Q: What does ML-r²SCAN+U give for PdRuO4 (space group No. 109)?
A: The vibrational Helmholtz free energy at 298 K is 53 meV per atom.

Q: What does ML-DFT-r2SCAN give for Bi2S2(SeS4) (space group Ccce)?
A: The vibrational Helmholtz free energy at 298 K is -30 meV per atom.

Q: What does ML-r²SCAN+rVV10 give for Ba28Sn7Ge2Te5As30 (space group No. 137)?
A: The vibrational Helmholtz free energy at 298 K is -58 meV per atom.

Q: What does ML-DFT-r2SCAN give for YAgTe2 (space group No. 19)?
A: The vibrational Helmholtz free energy at 298 K is -67 meV per atom.

Task: estimate the ML-DFT-r2SCAN result for RbBiClF3 (space group No. 12).
Answer: vibrational Helmholtz free energy at 298 K -32 meV per atom

Task: estimate the ML-r²SCAN+rVV10 result for Cd2Al2Se4S (space group No. 164).
Answer: vibrational Helmholtz free energy at 298 K -28 meV per atom

Task: estimate the ML-DFT-r2SCAN result for SrZnSeS (space group No. 186).
Answer: vibrational Helmholtz free energy at 298 K -32 meV per atom

Q: What does ML-DFT-r2SCAN give for ZnMnF6 (space group R-3)?
A: The vibrational Helmholtz free energy at 298 K is 28 meV per atom.

Q: What does ML-DFT-r2SCAN give for Ca4BaS5 (space group No. 79)?
A: The vibrational Helmholtz free energy at 298 K is -13 meV per atom.

Task: estimate the ML-DFT-r2SCAN result for ZrBi (space group P63/mmc).
Answer: vibrational Helmholtz free energy at 298 K -49 meV per atom

Q: What does ML-r²SCAN+rVV10 give for BeB2SnAs4 (space group No. 121)?
A: The vibrational Helmholtz free energy at 298 K is 27 meV per atom.

Task: estimate the ML-DFT-r2SCAN result for YMgTeS (space group P3m1).
Answer: vibrational Helmholtz free energy at 298 K -24 meV per atom

Task: estimate the ML-DFT-r2SCAN result for Sc2Ti5O13 (space group Cmcm).
Answer: vibrational Helmholtz free energy at 298 K 50 meV per atom

Task: estimate the ML-DFT-r2SCAN result for Cu8Ge (space group No. 63).
Answer: vibrational Helmholtz free energy at 298 K -23 meV per atom

Q: What does ML-r²SCAN+rVV10 give for LiHg3Mo8PH2Se18 (space group P21/c)?
A: The vibrational Helmholtz free energy at 298 K is -8 meV per atom.

Task: estimate the ML-DFT-r2SCAN result for La4N2O3 (space group No. 12).
Answer: vibrational Helmholtz free energy at 298 K 4 meV per atom

Q: What does ML-r²SCAN+U give for NiMnTeO6 (space group P-31c)?
A: The vibrational Helmholtz free energy at 298 K is 58 meV per atom.

Task: estimate the ML-r²SCAN+rVV10 result for InGaAsSb (space group No. 160).
Answer: vibrational Helmholtz free energy at 298 K -40 meV per atom

Q: What does ML-r²SCAN+rVV10 give for Cs3Rb3Cr4Br18 (space group P212121)?
A: The vibrational Helmholtz free energy at 298 K is -62 meV per atom.

Q: What does ML-r²SCAN+rVV10 give for SrHgZrSe4 (space group No. 40)?
A: The vibrational Helmholtz free energy at 298 K is -52 meV per atom.

Task: estimate the ML-DFT-r2SCAN result for Cu3V2O8 (copper(II) orthovanadate) (space group No. 5).
Answer: vibrational Helmholtz free energy at 298 K 40 meV per atom

Task: estimate the ML-DFT-r2SCAN result for InScN2 (space group No. 26).
Answer: vibrational Helmholtz free energy at 298 K 39 meV per atom

Task: estimate the ML-r²SCAN+U result for MnGeBO5 (space group No. 67).
Answer: vibrational Helmholtz free energy at 298 K 77 meV per atom

Task: estimate the ML-DFT-r2SCAN result for MnCrRuGa (space group No. 216).
Answer: vibrational Helmholtz free energy at 298 K -8 meV per atom